cubic BiLaO3 (F23)
functional: ML-r²SCAN
ionic permittivity: 16.8

monoclinic ordered Rb1.5Na0.25Li0.25ThO3 (C2/c)
functional: ML-r²SCAN
ionic permittivity: 13.7

monoclinic Zn2Cr3SeO14 (P21)
functional: ML-r²SCAN
ionic permittivity: 4.14

orthorhombic NaGdO2 (Pnma)
functional: ML-r²SCAN and HSE06
ionic permittivity: 11.1

orthorhombic Ca2NF (Pna21)
functional: ML-r²SCAN
ionic permittivity: 8.8

triclinic KBaCr2Cu2Te6 (P1)
functional: ML-r²SCAN
ionic permittivity: 5.4

hexagonal Ba3Te2O9 (P63/mmc)
functional: ML-r²SCAN
ionic permittivity: 11.1

K2PbCu(IO2)6 (Pm)
functional: ML-r²SCAN and HSE06
ionic permittivity: 9.8